Surrogate-model predictions

compound & theory & remark & work of separation [J m-2] \\
\hline
TaC(110) (rock salt type)/Sb(0001) interface & ML-estimated r²SCAN+rVV10 & this method has passed no lab check, and failed one on pairs that react & 1.49 \\
O-terminated PdCoO₂(0001) (delafossite type)/Ga(010) interface & ML-estimated r²SCAN+rVV10 & this method has passed no lab check, and failed one on pairs that react & 3.21 \\
TiPtGe(100) (F-43m) grown on BaZrO₃(100) (Pm-3m) & ML-estimated r²SCAN+rVV10 & - & 1.47 \\
Nb₂GaC(0001) (P6₃/mmc) grown on GaSb(111)A (F-43m) & ML-estimated r²SCAN+rVV10 & this method failed a lab check: work of separation & 2.86 \\
Ta₂N(0001) (P-31m) grown on Ti₂GaC(0001) (P6₃/mmc) & ML-estimated r²SCAN+rVV10 & - & 6.31 \\
Sr₂B₂O₅(001) (P2₁/c) grown on TlBr(110) (Pm-3m) & ML-estimated r²SCAN+rVV10 & - & 0.82 \\
Pm-3m PrCd(111) on Pm-3m MgAu(100) & ML-estimated r²SCAN+rVV10 & - & 2.34 \\
ScPt(111) (Pm-3m) grown on CsO(011) (Immm) & ML-estimated r²SCAN+rVV10 & this method failed a lab check: work of separation & 0.61 \\